Surrogate-model predictions

{"formula": "cubic K2SiF6(110) with an orthorhombic HfGeTe4(010) overlayer", "xc": "estimated r2SCAN+rVV10", "work of separation W_sep [J/m^2]": 0.16}
{"formula": "orthorhombic ThS2(001) with a trigonal MgI2(0001) overlayer", "xc": "estimated r2SCAN+rVV10", "work of separation W_sep [J/m^2]": 0.34}
{"formula": "Fm-3m K2Pt(111) on Imm2 SrSi6N8(010)", "xc": "estimated r2SCAN+rVV10", "work of separation W_sep [J/m^2]": 0.62}
{"formula": "orthorhombic ZnGeN2(100) with a trigonal IrGe4(0001) overlayer", "xc": "estimated r2SCAN+rVV10", "remark": "this method failed a lab check: work of separation", "work of separation W_sep [J/m^2]": 2.23}